Estimates, from a fitted model

For each compound: ML-estimated highest phonon frequency [cm⁻¹]; ML-estimated Debye temperature [kelvin]
LiSeBrO5, 873 280
Ge0.42P0.58 (Fd-3m, #227), 404 430
Li2Sr(WO4)2, 932 340
ScBr3, 283 170
La2Li0.61Cu0.39O4, 655 390
Sr3CuGe6PbO18, 906 380
SrBi2SeBr2O6, 753 210
RbAuCl3, 320 130
RbNiO2, 705 280
YN0.94, 228 580
Ba3CdNb2O9 (barium cadmium niobate), 814 390
Ce0.76Sm0.24O1.8, 539 430
Li3NaO8S2 (P-3m1), 1232 480
Rb4MgZn3F12, 479 390
Zr5Co4Si8, 449 540
Rb2Co2NdFeO6, 657 330
Tl3AlF6 (thallium hexafluoroaluminate), 560 190
Bi0.7Sb0.3, 116 140
Fe2MoP2O10, 1216 450
MnPO3, 1107 470
LiPtF5, 646 270
YAl3Bi4O12, 801 370
Zn3Si2Te6, 441 180
NaTa(SiO3)3, 1170 490